Machine-learning estimates for possibly hypothetical materials (not calculations):

Calculations on SrZnGe2O6 in C2/c (at 300 K) with ML-r2SCAN meta-GGA yield a median heat-carrier lifetime of 7.3 ps.
With ML-r2SCAN meta-GGA, we obtain for Cr2In3Ni8Pd3 in P-6m2 a volume magnetization μ$_{0M}$ of 0.088 T.
With ML-r2SCAN meta-GGA, we obtain for monoclinic N$_6$Y$_5$Zn in #12 a DOS at E$_F$ of 0.470 per eV per atom.
Calculations on orthorhombic Au$_2$GaSr$_2$ in #71 with ML-r2SCAN meta-GGA yield a reflectivity at 550 nm of 66.0 %.